Within ML-r²SCAN, a Ca2Ni6P3(0001) slab (space group P-62m) is found to have a work function of 2.90 eV.
Ag4As2F25K6Sb3 (space group P-1) was studied in ML-r²SCAN, where its mean electron mass equals 3.3 m_e.
Within ML-r²SCAN+rVV10 with HSE06 band edges, tetragonal Sn(100) on rhombohedral LaAlO3(10-14) (remark: this method failed a lab check) is found to have an electron barrier of 1.36 eV.
Within ML-r²SCAN, FLa2O5Sb (space group P2_1/c) is found to have a predicted band gap of 4.49 eV.
Within ML-r²SCAN, B3NaO6Pb (space group Pna2_1) is found to have a shear modulus of 22.0 GPa.
MnHgSe2 (space group P-4m2) was studied in ML-r²SCAN, where its mean lattice thermal conductivity with one isotope of each element at 300 K by the Boltzmann equation in r2SCAN equals 1.04 W/(m K).
Within ML-QSGW, Ga4P7S21Sb7Te3 (space group Pnma) is found to have a predicted band gap of 2.47 eV.
Within ML-r²SCAN, Ge2KO6Y (space group C2/c) is found to have a bulk modulus of 83 GPa.
Within ML-r²SCAN+rVV10 on a learned potential's paths, I vacancy hopping in IOYb (space group P4/nmm) (path: the easiest) is found to have a migration barrier of 0.78 eV.
the Dy0.9Al0.1O1.09N0.27/GaN interface was studied in ML-r²SCAN with hybrid band edges (remark: a learned potential made the glass; this method failed a lab check; 4f levels left out), where its electron barrier equals 1.14 eV.
InMgZn2 (space group Pnma) was studied in ML-r²SCAN, where its plasma frequency equals 5.75 eV.
Ir(111) bonded to NiGe(011) (MnP type) was studied in ML-r²SCAN+rVV10 (remark: this method failed a lab check), where its work of separation equals 3.14 J/m².
Within ML-r²SCAN, quasi-harmonic to first order, MnSi5Th3 (space group P1) is found to have a mean linear thermal expansion at 300 K by r2SCAN of 10.1 10⁻⁶/K.
orthorhombic Ni2Si(100) on SnO2(110) [I-42d] was studied in ML-r²SCAN+rVV10 with HSE06 band edges (remark: this method failed a lab check), where its electron barrier equals 0.38 eV.
Within ML-r²SCAN+rVV10 with HSE06 band edges, CuPd(110) on MgWO4(010) (wolframite structure) is found to have an electron barrier of 1.14 eV.
Within ML-r²SCAN with HSE06 band edges, the point defect Te_i in CdMgTe3Zn (space group P2_1/c) (optimal growth conditions for forming the defect) (remark: further charges may be stable) is found to have a formation energy with Fermi level in mid gap of 1.53 eV.